Surrogate-model predictions

The Mn_Al-V_Al complex in wurtzite AlN (P63mc) was studied in ML-estimated HSE06 (remark: shallow levels aren't counted), where its +1/0 ionization level above the VBM equals 1.44 eV.
Within ML-estimated HSE06, Ag on Sn's site next to S on O's site in rutile SnO2 (P42/mnm) (remark: shallow levels aren't counted) is found to have a transition level above valence band (+3/+2) of 1.47 eV.
Ge on Si's site next to interstitial vanadium (V, which isn't a vacancy) in Si2N2O (Cmc21) was studied in ML-predicted HSE06, where its E_b (positive if bound) for (Ge_Si-vanadium_i)^2+ from Ge_Si^0 + vanadium_i^2+ equals 0.36 eV.
Au on the Si sublattice directly beside an extra Co atom between lattice sites in diamond cubic Si was studied in ML-estimated HSE06, where its pair binding energy (Au_Si(-1) + Co_i(0) → Au_Si–Co_i(-1)) equals 1.36 eV.
Within ML-HSE06, the first-neighbour pair formed by a single P atom replacing O and the O vacancy in rock-salt MgO (remark: shallow levels aren't counted) is found to have a position of the +2/+1 level above the VBM of 2.02 eV.
S substituting for N in the first coordination shell of one Ge atom in place of a host B atom in h-BN was studied in ML-estimated HSE06, where its reaction energy gain for Ge_B(0) + S_N(+1) → Ge_B–S_N(+1) equals 0.55 eV.
Mg in interstitial configuration in charge state 0 in 3C-SiC was studied in ML-r2SCAN, where its migration energy equals 1.98 eV.
Within surrogate HSE06, the first-neighbour pair formed by an interstitial N atom and Hf substituting for Si in α-quartz SiO2 is found to have a binding energy (positive if they attract) (Fermi level at the conduction band's bottom) of 0.6 eV.
Within ML-estimated HSE06, Ga on P's site next to interstitial O in cubic InP (F-43m) (remark: shallow levels aren't counted) is found to have a +2/+1 level relative to the VBM of 0.11 eV.
Within ML-estimated HSE06, F substituting for O immediately neighbouring Be at an interstitial site in α-quartz GeO2 is found to have a binding energy evaluated at the conduction band's bottom of 0.98 eV.
Within estimated HSE06, an interstitial H atom immediately neighbouring Zn substituting for La in hexagonal La2O3 (remark: shallow levels aren't counted) is found to have a -2/-4 ionization level above the VBM of 5 eV.
Within surrogate r2SCAN, vacancy-mediated P_W (V_W partner) in W (bcc) is found to have a migration barrier of 1.87 eV.
Within ML-estimated HSE06, the Ba-on-Hf substitution with the Na_Hf substitutional defect as its nearest neighbour in zircon-type HfSiO4 (remark: shallow levels aren't counted) is found to have a -4/-5 level, VBM-referenced of 2.93 eV.
Calcium at an aluminum site paired with sulfur at an oxygen site in α-Al2O3 (R-3c) was studied in estimated HSE06, where its binding energy for Ca_Al(-1) + S_O(0) → Ca_Al–S_O(-1) equals 0.15 eV.
Within ML-r2SCAN, the interstitial Ag atom, q = +1 in ZrO2 (tetragonal) is found to have a migration enthalpy of 1.09 eV.
The S_O-O_i complex in β-Ga2O3 (C2/m) was studied in estimated HSE06, where its charge-conserving binding energy for S_O(+2) + O_i(0) → S_O–O_i(+2) equals 2.15 eV.
Within ML-r2SCAN, diffusing S interstitials with charge 0 in LaAlO3 (rhombohedral) is found to have a kinetic barrier to long-range diffusion of 1.25 eV.
Within estimated HSE06, C on O's site next to interstitial Be in wurtzite ZnO (remark: shallow levels aren't counted) is found to have a transition level above valence band (+1/0) of 2.4 eV.
The K_Mo-O_S complex in 2H-MoS2 (P63/mmc) was studied in ML-estimated HSE06, where its Fermi-level-dependent binding energy at the conduction band's bottom equals 1.02 eV.
Within estimated HSE06, As on Sc's site next to interstitial H in bixbyite Sc2O3 is found to have a pair binding energy (As_Sc(0) + H_i(-1) → As_Sc–H_i(-1)) of 1.02 eV.
A complex of substitutional Ni on the Hf sublattice and a vacant Hf site in polar orthorhombic HfO2 was studied in ML-HSE06, where its energy gain upon Ni_Hf(-2) + v_Hf(-1) → Ni_Hf–v_Hf(-3) equals 0.58 eV.
Br on As's site next to Te on As's site in zinc-blende AlAs was studied in ML-predicted HSE06, where its binding energy (positive if they attract) (Br_As(0) + Te_As(+1) → Br_As–Te_As(+1)) equals 0.2 eV.
Within estimated HSE06, Si at a Hf site beside an In_Hf substitution in Hf0.5Zr0.5O2 in hafnia's polar orthorhombic form, with Hf and Zr in alternate (001) planes is found to have a binding energy (positive if they attract) (In_Hf(+1) + Si_Hf(+1) → In_Hf–Si_Hf(+2)) of 0.4 eV.
Interstitial Cl in the first coordination shell of Sn substituting for Ga in wurtzite GaN was studied in surrogate HSE06, where its binding energy of the neutral pair equals 1.23 eV.
Within ML-predicted HSE06, the Cu_i-H_i complex in zinc-blende CdTe (F-43m) is found to have a binding energy when E_F lies at mid-gap of -0.19 eV.
Hf migration by the interstitial mechanism in TiO2 (I41/amd) (anatase, charge +2) was studied in surrogate r2SCAN, where its migration barrier equals 1.6 eV.
Within surrogate HSE06, B on Ga's site next to Cl on Sb's site in zinc-blende GaSb (F-43m) (remark: shallow levels aren't counted) is found to have a +1/0 level relative to the VBM of 0.36 eV.
Zirconium migration by the interstitial mechanism in ZnTe (F-43m) (zinc-blende, charge +1) was studied in ML-estimated r2SCAN, where its migration barrier equals 1.61 eV.
Within ML-predicted HSE06, F substituting for As adjacent to a single C interstitial in zinc-blende GaAs is found to have a binding energy (positive if they attract) (between neutral defects) of 2.04 eV.
Ag atom at an interstitial site, q = +2 in bixbyite In2O3 was studied in estimated r2SCAN, where its migration enthalpy equals 0.88 eV.
A Cr atom at an interstitial site beside Y substituting for Si in β-Si3N4 was studied in ML-HSE06 (remark: shallow levels aren't counted), where its E(0/-1) − E_VBM equals 4.08 eV.
The first-neighbour pair formed by the Na_i defect and Al at a site normally held by Ga in InGaZnO4 (P2/m) (an ordered alloy) was studied in surrogate HSE06, where its fixed-charge binding energy (q = +1) equals 0.04 eV.